Rough figures, taken from calculations and perturbed at random

An In-on-Hf substitution next to a La-on-Hf substitution in monoclinic HfO2 (P2_1/c, #14) was studied in approximate DFT-HSE06 (remark: the host may rearrange around In_Hf–La_Hf(+2); the host may rearrange around In_Hf(+1); the host may rearrange around La_Hf(+2)), where its association energy (Fermi level at the host's own trapped hole's level, energy cost of separating the pair) equals 1.04 eV.